# A fitted model's guesses for real and hypothetical materials

With ML-r2SCAN meta-GGA, we obtain for Ir$_5$Ru$_3$ in #65 an absorptive part of the interband relative permittivity at 1 eV of 42.4.